Machine-learning estimates, not calculations

* Fm-3m VN(100) on Fm-3m ScSe(100): estimated r2SCAN+rVV10 W_sep 1.18 J/m²
* Nb3Sn(100) (Pm-3n)/PbTe(100) (Fm-3m) interface: estimated r2SCAN+rVV10 (remark: this method failed a lab check: work of separation) W_sep 1.72 J/m²